Within ML-r2SCAN, CsZnBP2O8 (P-1) is found to have an optical dielectric constant calculated with r2SCAN of 2.44.